Machine-learning estimates for known or invented materials (not calculations):

[an ML model of a dielectric-dependent hybrid + spin-orbit coupling] junction between BaZrₓGe₁₋ₓO₃ (x = 0.25) and K₀.₅Ag₀.₅Ta₀.₂₅Sb₀.₇₅O₃, strained to K₀.₅Na₀.₅Ta₀.₂₅Nb₀.₇₅O₃ (001) (remark: this method failed a lab check): valence band discontinuity ΔEv (positive if higher in BaZr₀.₂₅Ge₀.₇₅O₃) = -0.03 eV
[an ML model of a dielectric-dependent hybrid + spin-orbit coupling] β-Al0.5Ga1.5O3/β-Al0.25In0.25Ga1.5O3 on β-Al1.25In0.5Ga0.25O3(010) (remark: this method failed a lab check): valence band discontinuity ΔEv (positive if higher in β-Al₀.₅Ga₁.₅O₃) = 0.06 eV